Rough figures, taken from calculations and perturbed at random.

As for a Sc3CoC4 contact on Si(110) (remark: this method failed its lab check), the electron barrier with approximate r2SCAN with HSE06 band edges comes out at about 0.0 eV.
The approximate r2SCAN with hybrid band edges functional places the electron barrier for a ML MoS2 channel with a Sc0.6La0.4O1.5 dielectric (remark: a learned potential made the glass; this method failed its lab check) at about 3.74 eV.
For a system consisting of a LaZn contact on GaN(10-10) (remark: this method failed its lab check), the approximate r2SCAN with HSE06 band edges electron barrier is 1.2 eV.
Entry for rhombohedral PdCoO2(0001) on a rhombohedral Bi2Te3(0001) substrate (remark: this method failed a lab check: a barrier's change between two metals on one substrate): approximate r2SCAN+rVV10 with HSE06 band edges electron barrier = about -0.93 eV.
We report the approximate r2SCAN with HSE06 band edges electron barrier for a MoIr3 contact on Ga2AsSb(001) (remark: this method failed its lab check) as about 0.07 eV.
System: cubic Ir(111) on a monoclinic Nb2O5(100) substrate (remark: this method failed a lab check: a barrier's change between two metals on one substrate); functional: approximate r2SCAN+rVV10 with HSE06 band edges; electron barrier: 0.9 eV.
